1. cubic CaMg(1 1 0) surface (space group #221): ML-r²SCAN electron work function 3.11 eV
2. orthorhombic Li$_{4}$BN$_{2}$(0 0 1) surface (space group #63): ML-r²SCAN electron work function 2.51 eV
3. tetragonal La$_{2}$SbTe$_{3}$(1 1 2) surface (space group #129): ML-r²SCAN electron work function 3.93 eV
4. orthorhombic CrFe$_{6}$Ge(0 0 1) surface (space group #36): ML-r²SCAN electron work function 4.57 eV